Predictions of a model fitted to DFT for materials that may not exist (not simulated directly).

Within ML-r2SCAN+rVV10 with HSE06 band edges, Pnma Sb2Se3(100) on an I4/mmm Ba4As2O(001) substrate is found to have a VBO (film − the substrate) of -0.9 eV.

Within ML-r2SCAN+rVV10 with HSE06 band edges, P2_1/m PbTi3O7(001) on a Cmcm InVO4(011) substrate is found to have a VBO (film − the substrate) of 1.6 eV.

Within ML-r2SCAN+rVV10 with HSE06 band edges, Fm-3m LiBr(100) on a P4_2/mnm MgF2(100) substrate is found to have a VBO (film − the substrate) of 4.3 eV.

P-4m2 AlInP2(100) [zincblende (110)] on a Fm-3m K2PtCl6(100) substrate was studied in ML-r2SCAN+rVV10 with HSE06 band edges, where its VBO (film − the substrate) equals 1.8 eV.